# Surrogate-model predictions for materials that may not exist

| compound | method | valence band step from SrZnO$_{2}$ to CsF [eV] |
|---|---|---|
| orthorhombic SrZnO$_{2}$(101) covered by cubic CsF(100) | ML-r2SCAN+rVV10 with HSE06 band edges | -2.7 |